Estimates for ideal, clean interfaces

film of hexagonal tungsten diboride (0001) on rhombohedral lanthanum aluminate (112̄0) | ML-estimated r2SCAN+rVV10 (remark: this method failed a lab check: work of separation) | work of separation 1.9 J/m²
film of cubic iron monosilicide (100) on tetragonal silver gallium selenide (101) | ML-estimated r2SCAN+rVV10 | work of separation 1.43 J/m²
Cmcm Pd3S(111) on Fm-3m Be2C(111) | ML-estimated r2SCAN+rVV10 (remark: this method failed a lab check: work of separation) | work of separation 2.32 J/m²
P-3m1 ZrTe2(0001) on Pm-3m HoRh(111) | ML-estimated r2SCAN+rVV10 | work of separation 1.59 J/m²
film of trigonal silver subfluoride (011̄1) on cubic argon(100) | ML-estimated r2SCAN+rVV10 (remark: this method failed a lab check: work of separation) | work of separation 0.15 J/m²
film of hexagonal Nb₄AlC₃(0001) on cubic lanthanum tristannide (110) | ML-estimated r2SCAN+rVV10 | work of separation 2.81 J/m²
film of C49 zirconium disilicide (010) on rhombohedral calcium carbonate (101̄4) | ML-estimated r2SCAN+rVV10 (remark: this method failed a lab check: work of separation) | work of separation 0.99 J/m²
film of tetragonal Cu₂CdSiTe₄(001) on tetragonal tin monoxide (001) | ML-estimated r2SCAN+rVV10 | work of separation 0.4 J/m²
film of tetragonal Zr₅Te₄(110) on rutile ruthenium dioxide (110) | ML-estimated r2SCAN+rVV10 | work of separation 2.41 J/m²
film of tetragonal dinickel boride (101) on δ-NbN(100) | ML-estimated r2SCAN+rVV10 | work of separation 3.21 J/m²
film of fcc gold(110) on zinc-blende zinc telluride (110) | ML-estimated r2SCAN+rVV10 (remark: this method failed a lab check: work of separation) | work of separation 0.98 J/m²
film of pyrite-type palladium diarsenide (100) on α-Pt₂Si(112) | ML-estimated r2SCAN+rVV10 | work of separation 1.94 J/m²
film of tetragonal tungsten monoboride (001) on cubic neodymium monoselenide (100) | ML-estimated r2SCAN+rVV10 | work of separation 2.11 J/m²
film of cubic platinum diphosphide (100) on PbFCl-type NdSF(001) | ML-estimated r2SCAN+rVV10 | work of separation 1.21 J/m²
film of trigonal zirconium ditelluride (0001) on tetragonal magnesium fluoride (101) | ML-estimated r2SCAN+rVV10 (remark: this method failed a lab check: work of separation) | work of separation 0.23 J/m²
film of cubic ZrMo₂(111) on trigonal CaCd₂Sb₂(0001) | ML-estimated r2SCAN+rVV10 (remark: this method failed a lab check: work of separation) | work of separation 2.61 J/m²
film of tetragonal ditantalum silicide (101) on B2 PrMg(100) | ML-estimated r2SCAN+rVV10 | work of separation 2.7 J/m²
film of cubic magnesium sulfide (100) on rock-salt potassium iodide (100) | ML-estimated r2SCAN+rVV10 | work of separation 0.27 J/m²
Fd-3m YNi2(110) on Pbam Ti9Se2(010) | ML-estimated r2SCAN+rVV10 | work of separation 3.06 J/m²
film of orthorhombic nickel monosilicide (011) on cubic ScPt₃(100) | ML-estimated r2SCAN+rVV10 | work of separation 4.1 J/m²
film of orthorhombic molybdenum diphosphide (111) on hexagonal Pt₂Si₃(0001) | ML-estimated r2SCAN+rVV10 | work of separation 2.29 J/m²
silicon nitride (101̄0) (α-silicon nitride structure)–lead(001) interface | ML-estimated r2SCAN+rVV10 (remark: this method failed its lab check) | work of separation 1.26 J/m²
I41/a CaMoO4(001) on Fd-3m Ca2Ta2O7(100) | ML-estimated r2SCAN+rVV10 | work of separation 1.05 J/m²
P4132 Ta3Al2C(100) on Ia-3 Sc2O3(100) | ML-estimated r2SCAN+rVV10 (remark: this method failed a lab check: work of separation) | work of separation 2.57 J/m²